Surrogate-model predictions

Q: What does ML-predicted HSE06 give for a single Na interstitial next to a single Na atom replacing Ti in anatase (TiO2) (remark: shallow levels aren't counted)?
A: The thermodynamic charge transition level (0/-2) from the valence band is 1.38 eV.

Q: What does estimated HSE06 give for one Ti atom in place of a host Zn atom and Li at a site normally held by Ga side by side in crystalline InGaZnO4, with Ga and Zn ordered in rows?
A: The binding energy of the +1 complex is 0.99 eV.

Task: estimate the ML-predicted r2SCAN result for the +3 state of substitutional N on the C sublattice diffusing with a C vacancy in SiC [F-43m] (3C).
Answer: migration enthalpy 4.71 eV

Q: What does ML-HSE06 give for beryllium in place of one gallium atom beside barium replacing a gallium atom in monoclinic Ga2O3?
A: The fixed-charge binding energy (q = +1) is 1.47 eV.

Task: estimate the estimated HSE06 result for the complex formed by vanadium at an interstitial site and substitutional Sb in Si.
Answer: pairing energy (Sb$_\text{Si}^{•}$ + vanadium$_\text{i}^{×}$ + e⁻ ⇌ (Sb$_\text{Si}$–vanadium$_\text{i}$)$^{×}$, isolated defects minus complex) 0.34 eV

Q: What does estimated HSE06 give for a Na interstitial beside a vacant N site in BN [F-43m]?
A: The binding energy for all-neutral constituents is 4.33 eV.

Q: What does ML-r2SCAN give for vacancy-mediated Cu diffusion in AlAs [F-43m] (zinc-blende, on Al's site, paired with a vacancy of Al, charge -5)?
A: The migration barrier is 1.75 eV.

Task: estimate the surrogate HSE06 result for a complex of Cd on the Hf site and a Ti atom occupying a Zr site in HfZrO4 [Pc] (an ordered alloy).
Answer: energy lowering upon pairing, Cd_Hf(-1) + Ti_Zr(0) → Cd_Hf–Ti_Zr(-1) 0.28 eV

Q: What does estimated HSE06 give for one As atom in place of a host Si atom directly beside an interstitial Cu atom in α-quartz SiO2 (remark: shallow levels aren't counted)?
A: The 0/-2 level below the conduction band minimum is 0.96 eV.

Q: What does ML-estimated HSE06 give for migration of interstitial C in ZrO2 [P21/c] (monoclinic, charge 0)?
A: The migration barrier is 2.24 eV.

Task: estimate the ML-predicted r2SCAN result for the -5 state of Hf-site B with an adjacent Hf vacancy in HfO2 [Pca21] (polar orthorhombic).
Answer: migration enthalpy 2.35 eV

Q: What does ML-predicted HSE06 give for substitutional Al on the In site and Ge on the Ga sublattice side by side in CuAu-type InGaAs2 (an ordered alloy)?
A: The binding energy of the complex formed via Al_In(0) + Ge_Ga(+1) → Al_In–Ge_Ga(+1) is -0.04 eV.

Q: What does surrogate HSE06 give for the first-neighbour pair formed by S on the O sublattice and a single Ti atom replacing In in bixbyite In2O3 (remark: shallow levels aren't counted)?
A: The transition level above valence band (+5/+3) is 0.67 eV.

Task: estimate the surrogate r2SCAN result for diffusing P interstitials [+1] in Ge [Fd-3m] (diamond-cubic).
Answer: migration barrier 0.51 eV

Task: estimate the ML-r2SCAN result for the K_Ga–V_Ga complex [-5] in zinc-blende GaP.
Answer: long-range migration barrier 2.32 eV

Task: estimate the ML-predicted HSE06 result for the Re_Zr-V_Si complex in ZrSiO4 [I41/amd].
Answer: binding energy of the pair in charge state -2 3.39 eV

Task: estimate the estimated HSE06 result for Al on Ga's site next to B on Ga's site in cubic GaAs.
Answer: binding energy (positive if they attract) (Al_Ga(0) + B_Ga(0) → Al_Ga–B_Ga(0)) -0.02 eV

Task: estimate the estimated HSE06 result for the Ti_W-H_i pair in 2H-WSe2 [P63/mmc] (remark: shallow levels aren't counted).
Answer: transition level above valence band (0/-1) 0.25 eV

Task: estimate the ML-estimated HSE06 result for substitutional Si on the N site with the K_i defect as its nearest neighbour in wurtzite AlN (remark: shallow levels aren't counted).
Answer: ε(+2/+1) above the valence band maximum 1.69 eV

Task: estimate the surrogate HSE06 result for a nearest-neighbor pair of a Zn_Ga substitution and silver substituting for gallium in wurtzite GaN [P63mc].
Answer: binding energy (positive if they attract) (Fermi level at the conduction band's bottom) -0.91 eV

Q: What does surrogate HSE06 give for In on Y's site next to interstitial F in bixbyite Y2O3 (remark: shallow levels aren't counted)?
A: The -2/-3 transition level relative to the CBM (downward) is 0.16 eV.

Q: What does ML-HSE06 give for the nearest-neighbour pair of substitutional F on the O site and a single N atom replacing O in wurtzite ZnO [P63mc] (remark: shallow levels aren't counted)?
A: The +1/0 charge-state transition energy above the VBM is 0.9 eV.

Task: estimate the ML-r2SCAN result for interstitial Se [+4] in HfSiO4 [I41/amd] (zircon-type).
Answer: migration energy 1.87 eV

Q: What does ML-estimated HSE06 give for a single Fe atom replacing Sr adjacent to the Sn_Ti substitutional defect in tetragonal SrTiO3 [I4/mcm]?
A: The equilibrium binding energy at mid-gap is -0.05 eV.